Surrogate-model predictions for known or invented materials (not simulated directly).

Compound & Theory & Remark & Work of separation per unit area [J/m²] \\
\hline
Pm3̄m BaZrO₃(100) grown on Fddd RuGa₂(111) & ML-r2SCAN+rVV10 & this method failed a lab check & 1.34 \\
Fm-3m TiN(100) on I-42m Cu2HgSiTe4(110), fit 3 & ML-r2SCAN+rVV10 & this method failed a lab check & 0.78 \\
P-3m1 HfS2(0001) on P41212 SiO2(001) & ML-r2SCAN+rVV10 & this method failed a lab check & 0.68 \\
Fm3̄m Th(110) grown on Fm3̄m RbCl(100) & ML-r2SCAN+rVV10 & this method failed a lab check & 0.39 \\
Fm3̄m LuS(100) grown on Fm3̄m Ag(100) & ML-r2SCAN+rVV10 & this method failed a lab check & 1.47 \\
Fd-3m Mg2GeO4(111) on P3121 GaPO4(0001) & ML-r2SCAN+rVV10 & this method failed a lab check & 3.59 \\
Fm3̄m HoTe(100) grown on I4₁md NbAs(001) & ML-r2SCAN+rVV10 & this method failed a lab check & 2.38 \\
Fm3̄m Cu(111) grown on Fm3̄m CaO(100) & ML-r2SCAN+rVV10 & this method failed a lab check & 0.86 \\
Pmn2₁ TaIrTe₄(001) grown on Fddd TiGe₂(001), coincidence cell 2 & ML-r2SCAN+rVV10 & this method failed a lab check & 0.72 \\
P3̄m1 Nd₂O₃(011̄1) grown on P4₁2₁2 SiO₂(101) & ML-r2SCAN+rVV10 & this method failed a lab check & 2.68 \\
Pa3̄ CoS₂(100) grown on R3̄m CdCN₂(112̄0) & ML-r2SCAN+rVV10 & this method failed a lab check & 0.57 \\
R3̄c Al₂O₃(011̄2) grown on P6₃/mmc NbSe₂(0001) & ML-r2SCAN+rVV10 & this method failed a lab check & 0.45 \\
I41/amd Sn(100) on Amm2 BaTiO3(010) & ML-r2SCAN+rVV10 & this method failed a lab check & 0.69 \\
Pa-3 PtAs2(100) on Pn-3m Cu2O(110) & ML-r2SCAN+rVV10 & this method failed a lab check & 1.42 \\
P4̄m2 AlGaAs₂(112) [zincblende (110)] grown on Pm3̄m UO₃(100), coincidence cell 3 & ML-r2SCAN+rVV10 & this method failed a lab check & 1.20 \\
I4₁md TaP(101) grown on P4/mmm TaRu(111), coincidence cell 2 & ML-r2SCAN+rVV10 & this method failed a lab check & 4.46 \\